At the ML-r2SCAN, of the electrons alone, at long wavelengths level, MoAc₂Ba₃O₉ (Amm2) shows a birefringence δ of 0.029.
According to ML-DFT-r2SCAN, Tl₆Ge₂O₇ (C2/m) has a birefringence δ of 0.106.